# Machine-learning estimates for known or invented materials (not calculations)

Within ML-r²SCAN, Ca2Zn5In (Cmcm) is found to have a shear modulus of elasticity of 26.8 GPa. Li4GaCr3O8 (P2/m) was studied in ML-r2SCAN+U, where its CBM effective mass equals 5.0 m0.